ML estimates:

[ML-r2SCAN+U] Cu4CoFePu2O12 (P-3m1, no. 164): bulk modulus = 190 GPa